Estimates for ideal, clean interfaces

Crystal, Functional, Remark, Reversible work per unit area to separate the interface into two free surfaces [J/m²]
cadmium(0001)/TaN-terminated ε-TaN-structured tantalum nitride (0001) interface, ML-r2SCAN+rVV10, "this method has passed no lab check, and failed one on pairs that react", 1.2